Rough figures, taken from calculations and perturbed at random

Task: estimate the approximate HSE result for a nearest-neighbor F<sub>O</sub>–V<sub>Sc</sub> pair in cubic Sc<sub>2</sub>O<sub>3</sub> (remark: at or just beyond a band edge in HSE06).
Answer: transition level above valence band (-2/-4) 5.51 eV

Task: estimate the approximate HSE result for a nearest-neighbor O<sub>Se</sub>–V<sub>W</sub> pair in 2H-WSe<sub>2</sub> (P6<sub>3</sub>/mmc).
Answer: transition level above valence band (0/-1) 0.67 eV

Task: estimate the approximate HSE result for a nearest-neighbor Mg<sub>Zr</sub>–Ta<sub>Zr</sub> pair in m-ZrO<sub>2</sub> (remark: the host may rearrange around Mg_Zr–Ta_Zr(+2); the host may rearrange around Mg_Zr–Ta_Zr(+1)).
Answer: transition level above valence band (+2/+1) 0.22 eV

Task: estimate the approximate HSE result for As on Si's site next to a vacancy of O in alpha-quartz SiO2 (P3221) (remark: the host may rearrange around As_Si–v_O(+1)).
Answer: transition level above valence band (+1/0) 5.18 eV